Machine-learning estimates, not calculations

CaF2(111) [Fm-3m] on top of BaMg2As2(0001) [P-3m1] | estimated r2SCAN+rVV10 | work of separation 0.54 J m-2
Sr2Nb2O7(010) [Cmc21] on top of LaLuO3(001) [Pnma] | estimated r2SCAN+rVV10 | work of separation 1.38 J m-2
Cr5B3(101) [I4/mcm] on top of CaCN2(01-12) [R-3m] | estimated r2SCAN+rVV10 (remark: this method failed a lab check: work of separation) | work of separation 1.4 J m-2
Ti(0001) [P63/mmc] on top of Al4C3(0001) [R-3m] | estimated r2SCAN+rVV10 (remark: this method failed a lab check: work of separation) | work of separation 2.33 J m-2
Hf5Al3N(10-10) [P63/mcm] on top of Fe3Al(100) [Fm-3m] | estimated r2SCAN+rVV10 | work of separation 3.69 J m-2
PtSi(100) [Pnma] on top of Zn(0001) [P63/mmc] | estimated r2SCAN+rVV10 | work of separation 1.97 J m-2
YbIn(100) [Pm-3m] on top of ScAl3(110) [Pm-3m] | estimated r2SCAN+rVV10 | work of separation 2.15 J m-2
YH2(110) [Fm-3m] on top of TbHg(110) [Pm-3m] | estimated r2SCAN+rVV10 | work of separation 2.06 J m-2
ZrC(100) [Fm-3m] on top of NbAu2(10-11) [P6/mmm] | estimated r2SCAN+rVV10 | work of separation 2.56 J m-2
SbI3(01-12) [R-3] on top of ZnSb(100) [Pbca] | estimated r2SCAN+rVV10 | work of separation 0.5 J m-2
BaI2(001) [Pnma] on top of MgB4(001) [Pnma] | estimated r2SCAN+rVV10 | work of separation 0.51 J m-2
TiN(001) on LaOCl(001) (matlockite structure) | estimated r2SCAN+rVV10 (remark: this method failed a lab check: a work of adhesion's change between two substrates) | work of separation 0.49 J m-2
C2/m CuAl(001) on Pbca PdSe2(001) | estimated r2SCAN+rVV10 (remark: this method failed a lab check: work of separation) | work of separation 1.28 J m-2
baddeleyite-type HfO2(111)–Ga(010) interface | estimated r2SCAN+rVV10 (remark: this method failed a lab check: a work of adhesion's change between two substrates) | work of separation 0.67 J m-2
AlGaN2(010) [Pmc21] [wurtzite (10-10)] on top of 6H SiC(10-10) | estimated r2SCAN+rVV10 | work of separation 4.54 J m-2
RuAl(111) [Pm-3m] on top of TaB2(0001) [P6/mmm] | estimated r2SCAN+rVV10 | work of separation 5.29 J m-2
SrO(100) [Fm-3m] on top of Bi4Ge3O12(100) [I-43d] | estimated r2SCAN+rVV10 | work of separation 0.65 J m-2
Cr(100) [Im-3m] on top of NdSb(100) [Fm-3m] | estimated r2SCAN+rVV10 | work of separation 1.75 J m-2
Sr2TiO4(001) [I4/mmm] on top of KLaS2(10-14) [R-3m] | estimated r2SCAN+rVV10 | work of separation 0.64 J m-2
Pm-3m ScRh3(110) on R3m NiS(02-21) | estimated r2SCAN+rVV10 | work of separation 3.09 J m-2
W-terminated WC(0001)–Pb(001) interface | estimated r2SCAN+rVV10 (remark: this method has passed no lab check, and failed one on pairs that react) | work of separation 2.44 J m-2
TiSi(110) [Pnma] on top of BaTe(100) [Fm-3m] | estimated r2SCAN+rVV10 (remark: this method failed a lab check: work of separation) | work of separation 0.93 J m-2
YSe(100) [Fm-3m] on top of Cu2ZnGeSe4(001) [I-42m] | estimated r2SCAN+rVV10 (remark: this method failed a lab check: work of separation) | work of separation 1.02 J m-2
P-62m Pt2Ge(10-10) on I-42d SiO2(110) | estimated r2SCAN+rVV10 (remark: this method failed a lab check: work of separation) | work of separation 1.51 J m-2
FeB(210) [Pnma] on top of BaSnO3(100) [Pm-3m] | estimated r2SCAN+rVV10 (remark: this method failed a lab check: work of separation) | work of separation 1.6 J m-2
I4/mcm Nb5Ge3(110) on Fm-3m Ag(111) | estimated r2SCAN+rVV10 | work of separation 2.55 J m-2
I4/mcm Ta5Si3(101) on Fm-3m Pt(111) | estimated r2SCAN+rVV10 | work of separation 5.16 J m-2
Cmcm ScGe2(010) on Fm-3m BaSe(100) | estimated r2SCAN+rVV10 (remark: this method failed a lab check: work of separation) | work of separation 0.61 J m-2
ZrN(100) [Fm-3m] on top of NbC(100) [Fm-3m] | estimated r2SCAN+rVV10 | work of separation 3.52 J m-2
Sr2NBr(10-14) [R-3m] on top of As2Se3(010) [P21/c] | estimated r2SCAN+rVV10 | work of separation 0.54 J m-2
ZrNi3(0001) [P63/mmc] on top of Ni(111) [Fm-3m] | estimated r2SCAN+rVV10 | work of separation 4.29 J m-2
Hf-terminated HfB2(0001)–Sc(0001) interface | estimated r2SCAN+rVV10 (remark: this method has passed no lab check, and failed one on pairs that react) | work of separation 3.71 J m-2